Predictions of a model fitted to DFT for real and hypothetical materials

Crystal & Functional & Remark & Work of separation [J/m²] \\
\hline
P4/nmm PaAs2(001) on Fm-3m TiC(100) & ML-r2SCAN+rVV10 & this method failed a lab check & 1.47 \\
P63/mmc Ti3SiC2(0001) on Im-3m Ta(110) & ML-r2SCAN+rVV10 & this method failed a lab check & 5.03 \\
Pm-3m YbHg(100) on P63/mmc MoSe2(0001) & ML-r2SCAN+rVV10 & this method failed a lab check & 1.26 \\
Fd-3m LaPt2(111) on P63cm GdInO3(10-10) & ML-r2SCAN+rVV10 & this method failed a lab check & 2.79 \\
P21/c As2S3(010) on R-3m CuGaO2(11-20) & ML-r2SCAN+rVV10 & this method failed a lab check & 0.56 \\
Pm-3m KTaO3(110) on Fm-3m MgO(100) & ML-r2SCAN+rVV10 & this method failed a lab check & 0.54 \\
Fm$\bar{3}$m iridium (100) on P2$_1$3 iron monosilicide (100) & ML-r2SCAN+rVV10 & this method failed a lab check & 5.46 \\
P63/mmc AlTi4N3(0001) on Pnma LaGaO3(001) & ML-r2SCAN+rVV10 & this method failed a lab check & 3.31 \\
I4/mcm W2B(101) on I4/mmm ZrAl3(001) & ML-r2SCAN+rVV10 & this method failed a lab check & 4.30 \\
Fm-3m Ir(111) on C2/m TaSb2(10-1) & ML-r2SCAN+rVV10 & this method failed a lab check & 2.45 \\
P6$_3$mc cadmium selenide (10$\bar{1}$0) on P2$_1$/c arsenic triselenide (010), coincidence cell 2 & ML-r2SCAN+rVV10 & this method failed a lab check & 0.29 \\
R-3m RbDyO2(10-14) on P63/mmc AgCoO2(0001) & ML-r2SCAN+rVV10 & this method failed a lab check & 1.31 \\
Pm-3m RuAl(110) on F-43m BeTe(100), fit 2 & ML-r2SCAN+rVV10 & this method failed a lab check & 1.96 \\
Fm$\bar{3}$m silver (100) on Pnma LaAsTe (001) & ML-r2SCAN+rVV10 & this method failed a lab check & 1.18 \\
Fm$\bar{3}$m strontium fluoride (110) on P6$_3$/mmc silver aluminate (10$\bar{1}$0) & ML-r2SCAN+rVV10 & this method failed a lab check & 0.54 \\
Fm$\bar{3}$m platinum (111) on I$\bar{4}$2d copper gallium diselenide (101) & ML-r2SCAN+rVV10 & this method failed a lab check & 1.82 \\